Wherever a method is named below, the value is a machine-learned estimate of what it would give, not a calculation or measurement. Some random noise has been added.

Our surrogate r2SCAN estimate of the segregation energy per atom (most stable interface position minus a position inside the semiconductor) for the Sn/Si(110) heterointerface hosting an extra W atom between lattice sites (remark: an idealized interface) is about -0.84 eV.
With the surrogate HSE06 functional, the neutral-interstitial binding energy for Ti at an interstitial site trapped by the vacancy-dopant cluster P4V in silicon works out to about 2.2 eV.
In the surrogate r2SCAN description of Ba(110) on tungsten carbide-type MoC(10-10) with a sheet density of 2.8e14 Zr atoms per cm² between them (remark: not checked against measurements), the relaxed separation work is about 1.90 J/m².
The short answer is that the surrogate HSE06 interstitial trapping energy for the defect in Ge made by adding interstitial S to the Te4V cluster (remark: all defects neutral) is about 0.68 eV.
What does surrogate r2SCAN give for the segregation energy (final minus initial energy as the dopant leaves the semiconductor interior for the best interface site) of Os on Si(110) with Te on the Si sublattice at the interface (remark: an idealized interface)? about -2.0 eV.
